Calculated results with some random noise added

With approximate HSE06 hybrid DFT, we obtain for Ga on the Zn site complexed with an In-site vacancy (Ga(Zn)–V(In)) in IGZO [P2/m] (ordered alloy) (remark: Ga_Zn–v_In(+2) can rearrange into a lower defect; the host may rearrange around Ga_Zn–v_In(+2); a lower state of Ga_Zn–v_In(+2) may be missing; the host may rearrange around Ga_Zn–v_In(+1); Ga_Zn–v_In can rearrange into a lower defect) a transition level above valence band (+2/+1) of 0.87 eV. With approximate HSE06 hybrid DFT, we obtain for substitutional Hf on the Al site complexed with an O-site vacancy (Hf(Al)–V(O)) in theta-aluminum oxide (remark: Hf_Al–v_O(+3) has rearranged away from the named sites) a transition level above valence band (+3/+1) of 2.78 eV. With approximate HSE06 hybrid DFT, we obtain for substitutional Cl on the C site complexed with substitutional Ga on the Si site (Cl(C)–Ga(Si)) in 4H-silicon carbide a transition level above valence band (+2/+1) of 2.1 eV. Calculations on substitutional C on the O site complexed with the F interstitial (C(O)–Fᵢ) in quartz (silicon dioxide) [P3₂21] with approximate HSE06 hybrid DFT (remark: C_O–F_i can rearrange into a lower defect) yield a transition level above valence band (+1/0) of 2.95 eV.